According to ML-r²SCAN+rVV10, a-Cr11Te89 (remark: a learned potential made the glass) has an average coordination number of 3.